Ir2Si contact on AlP (001)
functional: ML-r²SCAN
energy per unit interface area: 0.7 J m-2

SrHg (100) (Pm-3m) deposited on HgIn (11-20) (R-3m)
functional: ML-r2SCAN+rVV10
remark: this method failed a lab check
ideal work of separation: 1.5 J m-2